{"formula": "orthorhombic YAuAl2(100) slab", "sg": "Pmma", "xc": "ML-r²SCAN", "E_surf [J/m^2]": 1.33}
{"formula": "NaFeO2", "sg": "P63/mmc", "case": "interstitial O", "xc": "ML-r²SCAN with HSE06 band edges", "remark": "further charges may be stable", "(+1/0) thermodynamic transition level above the valence band edge [eV]": 0.80}
{"formula": "monoclinic Cs2Rb10Tl3Bi4Sb", "sg": "C2/c", "xc": "ML-r²SCAN+rVV10", "hole eff. mass [m_e]": 2.79}
{"formula": "orthorhombic calcium zirconate", "sg": "Pnma", "case": "zinc replacing zirconium (Zn_Zr)", "xc": "ML-r²SCAN with HSE06 band edges", "remark": "further charges may be stable", "(+1/0) thermodynamic transition level above the valence band edge [eV]": 1.19}